Machine-learning estimates for materials that may not exist.

We ran ML-r²SCAN+U on trigonal Sn3V4Sb2Se3O27 (P3) and found that its energy offset ΔE to the next same-spin valence band is 0.023 eV.
When CsAlCr2O8 (P-3) is calculated with ML-r²SCAN+U, the energy offset ΔE to the next same-spin valence band is 0.020 eV.
We ran ML-DFT-r2SCAN on tetragonal NpGe4S12 (I41/a) and found that its energy offset ΔE to the next same-spin valence band is 0.003 eV.
We ran ML-r²SCAN+U on monoclinic Al2MnCuBa2F14 (C2/c) and found that its energy offset ΔE to the next same-spin valence band is 0.002 eV.
We ran ML-r²SCAN+rVV10 on C13H13BrCuN2O3 (P-1) and found that its energy offset ΔE to the next same-spin valence band is 0.119 eV.
We ran ML-r²SCAN+rVV10 on monoclinic Np2UFr2Se6 (C2/m) and found that its energy offset ΔE to the next same-spin valence band is 0.036 eV.
We ran ML-r²SCAN+U on monoclinic Ni3Sr2H10 (C2/m) and found that its energy offset ΔE to the next same-spin valence band is 0.102 eV.
We ran ML-r²SCAN+U+rVV10 on orthorhombic MnAgNaBr4 (Imma) and found that its energy offset ΔE to the next same-spin valence band is 0.017 eV.
When cubic potassium cobalt trifluoride (Pm-3m) is calculated with ML-r²SCAN+U, the energy offset ΔE to the next same-spin valence band is 0.000 eV.
When rhombohedral VMgNd2O6 (R-3) is calculated with ML-r²SCAN+U, the energy offset ΔE to the next same-spin valence band is 1.613 eV.
We ran ML-r²SCAN+rVV10 on triclinic C16H28CuN2O10S4 (P-1) and found that its energy offset ΔE to the next same-spin valence band is 0.493 eV.
We ran ML-DFT-r2SCAN on triclinic SrFeSe2O6 (P1) and found that its energy offset ΔE to the next same-spin valence band is 1.232 eV.
We ran ML-r²SCAN+rVV10 on triclinic USnNa2Se4 (P1) and found that its energy offset ΔE to the next same-spin valence band is 0.274 eV.
We ran ML-DFT-r2SCAN on monoclinic S4FeNi2C5 (C2/m) and found that its energy offset ΔE to the next same-spin valence band is 0.029 eV.
We ran ML-r²SCAN+rVV10 on NaAgReBr6 (P-31c) and found that its energy offset ΔE to the next same-spin valence band is 0.004 eV.
When tetragonal VCrSO6 (P42nm) is calculated with ML-r²SCAN+U, the energy offset ΔE to the next same-spin valence band is 0.004 eV.